Approximate values from a learned model for real and hypothetical materials (not calculations).

Calculations on C12H12P2O4Ni2 (C2/c) with ML-r2SCAN+rVV10 shifted to the HSE06 gap yield a theoretical maximum power conversion efficiency of a 0.5 μm thick solar cell from direct absorption of 1.3 %.
With ML-r2SCAN+rVV10 shifted to the HSE06 gap, we obtain for triclinic P18H18AsNBa (P-1, #2) a theoretical maximum power conversion efficiency of a 0.5 μm thick solar cell from direct absorption of 6.3 %.
With ML-r2SCAN+rVV10 shifted to the HSE06 gap, we obtain for rhombohedral Rb3VO3Se (R3c, #161) a theoretical maximum power conversion efficiency of a 0.5 μm thick solar cell from direct absorption of 0.0 %.
Calculations on monoclinic K2CeF6 (potassium cerium fluoride) (C2/m, #12) with ML-r2SCAN+U shifted to the HSE06 gap yield a theoretical maximum power conversion efficiency of a 0.5 μm thick solar cell from direct absorption of 0.0 %.
Calculations on orthorhombic CsInW2O8 (cesium indium tungsten oxide) (Pnma, #62) with ML-r2SCAN shifted to the HSE06 gap yield a theoretical maximum power conversion efficiency of a 0.5 μm thick solar cell from direct absorption of 0.0 %.
With ML-r2SCAN shifted to the HSE06 gap, we obtain for tetragonal CuBSiSe4 (I-4, #82) a theoretical maximum power conversion efficiency of a 0.5 μm thick solar cell from direct absorption of 4.1 %.
With ML-r2SCAN+U shifted to the HSE06 gap, we obtain for monoclinic ScCrF5 (scandium chromium fluoride) (C2/m, #12) a theoretical maximum power conversion efficiency of a 0.5 μm thick solar cell from direct absorption of 0.1 %.
With ML-r2SCAN shifted to the HSE06 gap, we obtain for Ba2Mo5F12 (P21) a theoretical maximum power conversion efficiency of a 0.5 μm thick solar cell from direct absorption of 7.5 %.
Calculations on Rb7K5O6 (Amm2) with ML-r2SCAN+rVV10 shifted to the HSE06 gap yield a theoretical maximum power conversion efficiency of a 0.5 μm thick solar cell from direct absorption of 9.8 %.
With ML-r2SCAN+U+rVV10 shifted to the HSE06 gap, we obtain for orthorhombic MnF4 (manganese fluoride) (Pnma, #62) a theoretical maximum power conversion efficiency of a 0.5 μm thick solar cell from direct absorption of 0.3 %.
Calculations on triclinic C12H18F8O2 (P-1, #2) with ML-r2SCAN+rVV10 shifted to the HSE06 gap yield a theoretical maximum power conversion efficiency of a 0.5 μm thick solar cell from direct absorption of 0.0 %.
With ML-r2SCAN shifted to the HSE06 gap with spin–orbit coupling, we obtain for KWTaO6 (P21/c) a theoretical maximum power conversion efficiency of a 0.5 μm thick solar cell from direct absorption of 0.0 %.
With ML-r2SCAN+U shifted to the HSE06 gap, we obtain for Y2CoRhO6 (P21/c) a theoretical maximum power conversion efficiency of a 0.5 μm thick solar cell from direct absorption of 8.4 %.
With ML-r2SCAN+rVV10 shifted to the HSE06 gap, we obtain for monoclinic PtS2F2 (C2/m, #12) a theoretical maximum power conversion efficiency of a 0.5 μm thick solar cell from direct absorption of 22.0 %.
With ML-r2SCAN+rVV10 shifted to the HSE06 gap, we obtain for CdLi2I2Br2 (C2/m) a theoretical maximum power conversion efficiency of a 0.5 μm thick solar cell from direct absorption of 0.1 %.
With ML-r2SCAN+rVV10 shifted to the HSE06 gap, we obtain for triclinic C17H16N4Se (P-1, #2) a theoretical maximum power conversion efficiency of a 0.5 μm thick solar cell from direct absorption of 3.4 %.
Calculations on monoclinic Ba6Te3SeS2 (C2/m, #12) with ML-r2SCAN+rVV10 shifted to the HSE06 gap yield a theoretical maximum power conversion efficiency of a 0.5 μm thick solar cell from direct absorption of 7.5 %.
Calculations on cubic TlMgCl3 (thallium magnesium chloride) (Pm-3m, #221) with ML-r2SCAN+rVV10 shifted to the HSE06 gap yield a theoretical maximum power conversion efficiency of a 0.5 μm thick solar cell from direct absorption of 0.0 %.
With ML-r2SCAN+rVV10 shifted to the HSE06 gap, we obtain for SnH4 (C2/c) a theoretical maximum power conversion efficiency of a 0.5 μm thick solar cell from direct absorption of 0.0 %.
With ML-r2SCAN shifted to the HSE06 gap, we obtain for monoclinic BaNa2VB3F18 (C2, #5) a theoretical maximum power conversion efficiency of a 0.5 μm thick solar cell from direct absorption of 0.1 %.
Calculations on orthorhombic SiGeH8 (Pmmn, #59) with ML-r2SCAN+rVV10 shifted to the HSE06 gap yield a theoretical maximum power conversion efficiency of a 0.5 μm thick solar cell from direct absorption of 0.1 %.
Calculations on cubic Na2SnF6 (sodium tin fluoride) (Fm-3m, #225) with ML-r2SCAN+rVV10 shifted to the HSE06 gap yield a theoretical maximum power conversion efficiency of a 0.5 μm thick solar cell from direct absorption of 0.0 %.
With ML-r2SCAN+U shifted to the HSE06 gap, we obtain for orthorhombic Cs2GaO(P2O7) (Pnma, #62) a theoretical maximum power conversion efficiency of a 0.5 μm thick solar cell from direct absorption of 0.4 %.
With ML-r2SCAN+U shifted to the HSE06 gap, we obtain for monoclinic MnBe2FeRh3O10 (C2/c, #15) a theoretical maximum power conversion efficiency of a 0.5 μm thick solar cell from direct absorption of 24.0 %.